Within an ML model of a dielectric-dependent hybrid with spin–orbit coupling, the interface of KTaxSb1−xO3 (x = 0.5) with BiAlxSc1−xO3 (x = 0.25), (001) orientation, at the in-plane lattice constant of SrSnO3 (remark: this method failed a lab check) is found to have a hole barrier from the first layer into the second of -1.09 eV.
the Pt(001)–rhombohedral oxyfluoride-type YOF(0001) interface was studied in ML-r2SCAN+rVV10 with HSE06 band edges, where its electron barrier equals 4.26 eV.
Within ML-r²SCAN, HoSeF [Pnma] is found to have an electron effective mass of 1.08 m_e.
Within ML-r2SCAN+rVV10, the (10-2) surface of Ba3SeS2 [P21/m] (from the bulk band edges) is found to have an ionization potential of 4.52 eV.
La3Si in contact with a-HfSiO4, with 2 interfacial O atoms per nm² was studied in ML-r²SCAN (remark: a learned potential made the glass), where its unrelaxed work of separation equals 2.70 J/m².
The (331) surface of MnH2 [Fm-3m] was studied in ML-r²SCAN, where its work function equals 3.93 eV.
Within ML-r2SCAN+rVV10 with HSE06 band edges, Re(0001) on KBr(110) (rock salt structure) is found to have an electron barrier of 2.06 eV.
Within ML-HSE06 on a learned potential's paths, O migration by the vacancy mechanism in CsNO3 [Pmmn] (charge: -2, path: the easiest) is found to have a migration barrier of 0.56 eV.